These calculated values have been blurred a little, so none is exact

When Cd migration by the vacancy mechanism in CaF2 (Fm-3m) (fluorite-type, on Ca's site, paired with a vacancy of Ca, charge -2) is calculated with approximate r²SCAN, the Em (3D) is 1.87 eV.
We ran approximate HSE06 on F on S's site next to Nb on Mo's site in 2H-MoS2 (P63/mmc) and found that its acceptor ionization energy (0/-) is 1.36 eV.